Read every value below as a machine-learned estimate of what the stated method would give, not as a calculation or measurement. Some random noise has been added.

What does ML-predicted r2SCAN give for the interface segregation energy of interstitial B in the interfacial region of Ir/Si(001) (remark: an idealized interface)? about -4.0 eV.
As for Zr on a host lattice site with W substituting for Ge as its nearest neighbour in Ge (Fd-3m), the neutral-pair binding energy with ML-predicted HSE06 comes out at about 1.4 eV.
Going by ML-predicted r2SCAN, the interfacial work of separation for Tl(0001) on Al-ended AlB2(0001) (aluminium diboride structure) with an amount of O equivalent to 0.14 ML between them (remark: not checked against measurements) should be 1.0 J/m2.
With ML-predicted HSE06, the neutral complex binding energy for a single N atom replacing Ge adjacent to one C atom in place of a host Si atom in SiGe (F-43m) is 0.36 eV.
This section concerns a complex of an interstitial W atom and an extra H atom between lattice sites at nearest-neighbour separation in zircon, ZrSiO4, whose binding energy (neutral pair relative to its separate neutral parts, positive if bound) in ML-predicted HSE06 is 1.4 eV.
The ML-predicted r2SCAN segregation energy (dopant energy at the best interface site minus that inside the semiconductor) for a substitutional Al atom at the Ge(111) face beneath a layer of ZrMo2 (remark: an idealized interface) is -1.00 eV.
